{"compound": "BiLuS3 (bismuth lutetium sulfide)", "space_group": "R3c, no. 161", "system": "sulfur vacancy migration, ion charge: -2, path: the easiest", "method": "ML-HSE06 on a learned potential's paths", "barrier height for migration [eV]": 0.62}
{"compound": "amorphous Ge34As4S35Te27", "method": "ML-r²SCAN+rVV10", "remark": "a learned potential made the glass", "ΔEf [eV per atom]": -0.10}
{"compound": "Tl impurity in Cu at T = 500 K", "method": "ML-DFT (r2SCAN)", "grain boundary segregation free energy [eV]": -0.75}
{"compound": "ThGe", "space_group": "Pnma", "system": "Ge migration by the vacancy mechanism, path: the easiest", "method": "ML-r²SCAN on a learned potential's paths", "barrier height for migration [eV]": 0.74}
{"compound": "intermetallic HfAgZn2", "space_group": "R-3m, no. 166", "method": "ML-DFT (r2SCAN)", "E_f [eV per atom]": -0.12}
{"compound": "Al0.375Ga0.625As0.25Sb0.75/InP heterojunction, pseudomorphic on InP(110)", "method": "ML-HSE06 + spin-orbit coupling", "remark": "this method failed a lab check", "barrier height for electrons going from Al0.375Ga0.625As0.25Sb0.75 to InP [eV]": -0.54}
{"compound": "Fm-3m VN(100) on F-43m GaAs(110)", "method": "ML-r²SCAN+rVV10", "remark": "this method failed a lab check", "work of interfacial separation [J/m2]": 0.69}
{"compound": "Ba3Y2Mg3V6SO23", "space_group": "P-1, no. 2", "system": "oxygen vacancy migration, ion charge: -2, path: the easiest", "method": "ML-r²SCAN on a learned potential's paths", "barrier height for migration [eV]": 0.80}
{"compound": "Si(111) [Fd-3m]/SrSi6N8(010) [Imm2] heterointerface", "method": "ML-r²SCAN+rVV10 with HSE06 band edges", "barrier height for holes going from Si to SrSi6N8 [eV]": 1.80}
{"compound": "K(110) coating on corundum-structured Ga2O3(11−20)", "method": "ML-r²SCAN+rVV10", "remark": "this method failed a lab check", "work of separation (WoS) [J/m2]": 1.08}
{"compound": "RhGa/AlGaSb2(110) Schottky contact", "method": "ML-DFT (r2SCAN)", "interfacial energy per unit area (γ_int) [J/m2]": 0.50}
{"compound": "intermetallic ScZn2", "space_group": "P6_3/mmc, no. 194", "system": "(10-10) facet", "method": "ML-DFT-PBEsol", "surface energy [J/m2]": 1.51}
{"compound": "VCu3Si8P12", "space_group": "P1", "method": "ML-DFT (r2SCAN)", "electronic contribution to the dielectric constant from r2SCAN": 15.7}
{"compound": "MgScZrN3 (magnesium scandium zirconium nitride)", "space_group": "Cmcm, no. 63", "system": "(001) facet", "method": "ML-DFT (r2SCAN)", "surface energy [J/m2]": 1.33}
{"compound": "La4Ti2V2S3N3", "space_group": "P2_1, no. 4", "method": "ML-DFT (r2SCAN)", "K0 [GPa]": 110}
{"compound": "U3InB2MoCl12O12", "space_group": "P-1, no. 2", "method": "ML-r²SCAN+rVV10", "rigidity modulus [GPa]": 8.8}